Machine-learning estimates, not calculations

alpha-quartz germanium dioxide, complex of Na incorporated on the Ge sublattice and an O vacancy / ML-estimated DFT-HSE06 (remark: shallow levels aren't counted) / (+2/+1) level relative to the valence band maximum: 0.44 eV
monoclinic gallium oxide, complex of an O vacancy and a Mn interstitial defect / ML-DFT-HSE06 (remark: shallow levels aren't counted) / (+3/+2) level relative to the valence band maximum: 2.05 eV
B4 zinc oxide, complex of Ca incorporated on the Zn sublattice and a Mn interstitial defect / estimated DFT-HSE06 / binding energy of the complex (Ca_Zn× + Mnᵢ× → (Ca_Zn–Mnᵢ)×, isolated defects minus complex): 0.14 eV
silicon-I, complex of a vanadium interstitial defect and a vanadium interstitial defect / estimated DFT-HSE06 / binding energy of the complex (vanadiumᵢ× + vanadiumᵢ• → (vanadiumᵢ–vanadiumᵢ)•, isolated defects minus complex): 1.26 eV
zinc-blende ZnTe, interstitial As diffusion, q=+3 / surrogate DFT-HSE06 / migration barrier: 0.98 eV
zinc-blende aluminum arsenide, interstitial Te diffusion, q=-2 / ML-DFT-r2SCAN / migration barrier: 1.28 eV
baddeleyite-type hafnium oxide, complex of Fe incorporated on the Hf sublattice and La incorporated on the Hf sublattice / ML-predicted DFT-HSE06 / binding energy of the complex (Fe_Hf× + La_Hf′ → (Fe_Hf–La_Hf)′, isolated defects minus complex): 0.65 eV
monoclinic zirconia, complex of W incorporated on the Zr sublattice and a N interstitial defect / ML-DFT-HSE06 / binding energy of the complex (W_Zr•• + Nᵢ′ → (W_Zr–Nᵢ)•, isolated defects minus complex): 1.24 eV
4H-silicon carbide, complex of Be incorporated on the Si sublattice and Fe incorporated on the C sublattice / ML-estimated DFT-HSE06 / binding energy of the complex (Be_Si′ + Fe_C• → (Be_Si–Fe_C)×, isolated defects minus complex): 3.48 eV
alpha-gallium nitride, complex of F incorporated on the N sublattice and a Be interstitial defect / ML-predicted DFT-HSE06 / binding energy of the complex (Fermi energy at mid-gap, isolated defects minus complex): -1.46 eV
ordered Hf₀.₅Zr₀.₅O₂ [Pc], complex of Sc incorporated on the Hf sublattice and a Na interstitial defect, an ordered alloy / surrogate DFT-HSE06 / binding energy of the complex (Fermi energy at the conduction band edge, isolated defects minus complex): 0.12 eV
wurtzite aluminum nitride [P6₃mc], complex of As incorporated on the N sublattice and Zn incorporated on the Al sublattice / ML-predicted DFT-HSE06 / binding energy of the complex (Fermi energy at the valence band edge, isolated defects minus complex): 2.72 eV
cubic scandium oxide, complex of Sn incorporated on the Sc sublattice and a Li interstitial defect / surrogate DFT-HSE06 / binding energy of the complex (Fermi energy at the conduction band edge, isolated defects minus complex): 0.34 eV
bixbyite indium oxide [Ia3̄], complex of Lu incorporated on the In sublattice and Sn incorporated on the In sublattice / estimated DFT-HSE06 / binding energy of the complex (neutral pair from neutral constituents, isolated defects minus complex): 0.01 eV
rutile SnO2 [P42/mnm], As on Sn's site next to interstitial C / estimated DFT-HSE06 / binding energy of the complex (Fermi energy at mid-gap, isolated defects minus complex): 0.6 eV
fcc nickel, vacancy-mediated N diffusion on the Ni sublattice / ML-DFT-r2SCAN / migration barrier: 1.23 eV
θ-alumina, complex of an Al-on-O antisite defect and an O interstitial / estimated DFT-HSE06 (remark: shallow levels aren't counted) / (+1/0) level relative to the valence band maximum: 4.41 eV
zinc-blende boron arsenide, interstitial Cr diffusion, q=0 / ML-estimated DFT-HSE06 / migration barrier: 2.29 eV
Cu2O [Pn-3m], P on O's site next to Sn on Cu's site / ML-estimated DFT-HSE06 / binding energy of the complex (P_O′ + Sn_Cu• → (P_O–Sn_Cu)×, isolated defects minus complex): 1.05 eV
zinc-blende gallium phosphide, vacancy-mediated La diffusion on the Ga sublattice, q=-3 / estimated DFT-r2SCAN / migration barrier: 2.49 eV
cubic Y2O3 [Ia-3], Cl on O's site next to Cl on O's site / ML-DFT-HSE06 (remark: shallow levels aren't counted) / (0/−1) level relative to the valence band maximum: 5.45 eV
diamond (carbon), complex of substitutional Sc and a C interstitial / estimated DFT-HSE06 (remark: shallow levels aren't counted) / (+2/+1) level relative to the valence band maximum: 1.1 eV
β-Si3N4 [P63/m], vacancy of Si next to interstitial vanadium (V, which isn't a vacancy) / ML-DFT-HSE06 / binding energy of the complex (V_Si′ + vanadiumᵢ•• → (V_Si–vanadiumᵢ)•, isolated defects minus complex): 4.71 eV
A-lanthanum oxide, complex of P incorporated on the O sublattice and Sn incorporated on the La sublattice / estimated DFT-HSE06 / binding energy of the complex (P_O′ + Sn_La• → (P_O–Sn_La)×, isolated defects minus complex): 1.64 eV